A fitted model's guesses for possibly hypothetical materials (not first-principles results).

We ran ML-HSEsol on Sr5Nb4O15 [No. 164] (remark: without LO-TO splitting) and found that its highest phonon wavenumber at q = 0 (without LO–TO splitting) is 893 cm^-1.

We ran ML-DFT-r2SCAN on Y3AuO6 [P2/m] and found that its ε(0) is 16.

We ran ML-HSE06 with spin–orbit coupling on In0.875Ga0.125As/GaAs on In0.375Al0.625As(001) (remark: this method failed a lab check) and found that its conduction band step from the first layer to the second layer is 0.4 eV.

We ran ML-r²SCAN+rVV10 on melt-quenched amorphous Si–Ta–O–N (21 at.% Si, 12.4 at.% Ta, 54 at.% O and 12.7 at.% N) (remark: a learned potential made the glass) and found that its elastic modulus is 92 GPa.

We ran ML-DFT-r2SCAN on ScTl2In7O13 [No. 146] (evaluated at temperature T = 300 K) and found that its κL (isotopically pure) is 2.4 W/mK.

We ran ML-r²SCAN+rVV10 on P2_1/m V2O5(001)/Fd-3m Ge(100) (remark: this method failed a lab check) and found that its work of separation W_sep is 1.2 J/m².

When melt-quenched amorphous Ga–Sr–O–N (26.4 at.% Ga, 20.7 at.% Sr, 38.1 at.% O and 14.8 at.% N) is calculated with ML-DFT-HSE06 (remark: a learned potential made the glass), the predicted electronic band gap taking tail states into account is 3.1 eV.

When Ga2SeS2 [I41md] is calculated with ML-r²SCAN+rVV10, the bulk modulus K is 33 GPa.

When R-3m RbErS2(10-14) contacted by R-3m MoB2(10-14) is calculated with ML-r²SCAN+rVV10 with HSE06 band edges (remark: this method failed a lab check; 4f levels left out), the Schottky barrier to the conduction band is 1.0 eV.

When C12H10Eu2O16 [No. 2] is calculated with ML-r²SCAN+rVV10, the valence-band hole effective mass is 8 m0.

We ran ML-DFT-r2SCAN on the (010) facet of TaNb6Be [No. 25] and found that its surface energy γ is 2.4 J/m².

We ran ML-r²SCAN+rVV10 on Fr2LuAgBr6 [P-1] and found that its predicted band gap is 3.5 eV.